Learned estimates of DFT results (not calculations):

calcium selenite in #62 / ML-HSE06 / RI 1.78
Y2CdSe4 in #227 / ML-r²SCAN and r²SCAN+rVV10 / RI 2.55
CdNa2Te2 in #72 / ML-r²SCANh, of the electrons alone, at long wavelengths / RI 2.32
Sc2Ge4O11 in #15 / ML-r²SCAN, of the electrons alone, at long wavelengths / RI 1.86
gadolinium ferrite in #161 / ML-HSE06, on the structure from r²SCAN+U, of the electrons alone, at long wavelengths / RI 2.25
CaZr(SO4)3 in R3c / ML-HSE06 / RI 1.534
ZnBeGeSe4 in #25 / ML-r2SCAN / RI 2.65
MnLu5LaS10 in #11 / ML-r²SCAN and HSE06 / RI 2.50
InAl2P3O12 in #5 / ML-HSE06 / RI 1.537
MoLa2O6 in #121 / ML-HSE06, of the electrons alone, at long wavelengths / RI 1.91
K2BeSiS4 in P2/c / ML-r²SCAN and PBEsol+U / RI 1.98
TiPaTlO5 in #15 / ML-r²SCANh, of the electrons alone, at long wavelengths / RI 2.03
schuetteite (trimercury dioxide sulfate) in #144 / ML-r²SCAN and HSE06 / RI 1.93
Sn3Ti4Sb2O18 in #136 / ML-HSE06 / RI 2.28
CaSr2P2 in #72 / ML-r2SCAN / RI 2.58
GaAlNa2Te2O10 in #2 / ML-r²SCANh, of the electrons alone, at long wavelengths / RI 1.81